GaFe(BO3)2 (R-3) by ML-r²SCAN+U and HSE06 -> electronic polarisability 10.2 Å³ per formula unit
CuTiCl6 (P-1) by ML-r²SCAN and HSE06 -> electronic polarisability 21.4 Å³ per formula unit
Bi6 Cl2 F1 La3 O12 (Cmc2₁, No. 36) by ML-HSE06 -> electronic polarisability 54.6 Å³ per formula unit
GaMoO4F (P4/nmm) by ML-r²SCAN and HSE06 -> electronic polarisability 9.9 Å³ per formula unit
La1 O7 Sb1 Y2 (Imma, No. 74) by ML-HSE06 -> electronic polarisability 17.5 Å³ per formula unit
zinc selenate (Cmcm, No. 63) by ML-r²SCAN+U and HSE06 -> electronic polarisability 7.3 Å³ per formula unit
O14 P5 Pr1 (P2₁/c, No. 14) by ML-HSE06 -> electronic polarisability 21.5 Å³ per formula unit
molybdenum dinitride (P4₂/mnm, No. 136) by ML-r²SCAN+U and HSE06 -> electronic polarisability 4.82 Å³ per formula unit
Cd2 Hg1 S2 Se1 (Cmc2₁, No. 36) by ML-r²SCAN and r²SCAN+rVV10 -> electronic polarisability 24.9 Å³ per formula unit
In1 Sr2 Ta1 Te6 (P2₁/c, No. 14) by ML-HSE06 -> electronic polarisability 58.0 Å³ per formula unit
Ni2PaMoO6 (C2/m) by ML-r²SCAN+U and HSE06 -> electronic polarisability 17.0 Å³ per formula unit
Ga2SiO3 (P-1) by ML-HSE06 -> electronic polarisability 12.4 Å³ per formula unit
InAl3P4 (P-43m) by ML-HSE06 -> electronic polarisability 28.3 Å³ per formula unit
barium cobalt tantalate (P3̄m1, No. 164) by ML-HSE06 -> electronic polarisability 25.9 Å³ per formula unit
Pt4 S3 Se1 (P4̄m2, No. 115) by ML-r2SCAN -> electronic polarisability 27.4 Å³ per formula unit
Al4 Be1 O8 Zn1 (R32, No. 155) by ML-HSE06 -> electronic polarisability 12.3 Å³ per formula unit